formula & symmetry & case & theory & remark & result \\
\hline
Hf2Mo2C3 & No. 166 & - & ML-r²SCAN, quasi-harmonic to first order & - & mean linear thermal expansion coefficient at 300 K from r2SCAN 5 ppm/K \\
amorphous Sb27S73 & - & - & ML-r²SCAN+D3 & a learned potential made the glass & predicted band gap excluding tail states 1.4 eV \\
Rb8Pa6TaNbAs16 & No. 166 & - & ML-HSE06 & - & predicted band-gap energy 0.9 eV \\
Bi(0001)/SiO2(0001) (quartz structure) stack & - & - & ML-r²SCAN+rVV10 with HSE06 band edges & - & n-type SBH 2.1 eV \\
SrHfO3 & No. 99 & migration of the Sr vacancy, ion charge: 2, path: the easiest & ML-r²SCAN on a learned potential's paths & - & diffusion energy barrier 3.3 eV \\
LiMg7Ag8Pd & No. 189 & - & ML-r2SCAN & - & plasma energy 6.9 eV \\
RbScPo2 & P63/mmc & - & ML-r²SCAN+rVV10 & - & electron effective mass 0.7 m0 \\
GeAs2 & No. 55 & - & ML-r2SCAN & - & electronic dielectric permittivity εel (r2SCAN meta-GGA) 12 \\